crystal  symmetry  case  theory  remark  ionization potential [eV]
ZnSO4  Cmcm  (110) face, from the bulk band edges  ML-hybrid DFT (HSE06)  -  9.9
BaErAgTe3  Cmcm  (130) surface, from the bulk band edges  ML-hybrid DFT (HSE06)  4f levels left out  4.3
RbTaWO6  Ima2  (110) surface, from the bulk band edges  ML-hybrid DFT (HSE06)  -  7.8
Al2Ge2O7  P-1  (010) face, from the bulk band edges  ML-hybrid DFT (HSE06)  -  8.7
Be2GeO4  Pbca  (011) surface, from the bulk band edges  ML-DFT (r2SCAN)  -  8.1
AgInP2Se6  P-31c  (0001) surface, from the bulk band edges  ML-hybrid DFT (HSE06)  -  6.0
CsScP2S7  C2  (11-1) face, from the bulk band edges  ML-hybrid DFT (HSE06)  -  6.4
SrV2O6·4H2O  P-1  (001) face, from the bulk band edges  ML-DFT (r2SCAN)  -  7.5
Rb2Pd5Se8  P-3m1  (01-11) face, from the bulk band edges  ML-r2SCAN+rVV10  -  5.1
YMoN3  P21/m  (100) surface, from the bulk band edges  ML-hybrid DFT (HSE06)  -  5.6
KGe3P3  Pmc2_1  (102) face, from the bulk band edges  ML-DFT (r2SCAN)  -  4.6
Ca3Cu8O11  Pmmn  (110) face, from the bulk band edges  ML-hybrid DFT (HSE06)  -  6.0
NiSc2O4  P2_1/c  (010) face, from the bulk band edges  ML-r2SCAN+U  -  5.9
MnSn2F6  C2/c  (31-1) face, from the bulk band edges  ML-r2SCAN+U  -  6.2
MgTi2O5  Cmcm  (001) face, from the bulk band edges  ML-DFT (r2SCAN)  -  6.5
CdZn4Te5  I-4m2  (1110) surface, from the bulk band edges  ML-DFT (r2SCAN)  -  5.4
GdCuO3  Pnma  (100) face, from the bulk band edges  ML-DFT (r2SCAN)  -  6.1
Lu2O2(CN2)  P-3m1  (01-11) face, from the bulk band edges  ML-hybrid DFT (HSE06)  -  6.6
Si2B2O7  Pmn2_1  (010) face, from the bulk band edges  ML-hybrid DFT (HSE06)  -  9.8
KLuO2  R-3m  (11-20) face, from the bulk band edges  ML-DFT (r2SCAN)  -  3.9
SmI3  P-3c1  (10-10) face, from the bulk band edges  ML-DFT (r2SCAN)  4f levels left out  6.6
Sr3Sc2O5F2  I4/mmm  (100) face, from the bulk band edges  ML-DFT (r2SCAN)  -  4.3
La3AsS2O9  Pm  (010) face, from the bulk band edges  ML-hybrid DFT (HSE06)  -  6.4
MgSc(CN2)N  R3m  (11-20) surface, from the bulk band edges  ML-hybrid DFT (HSE06)  -  5.4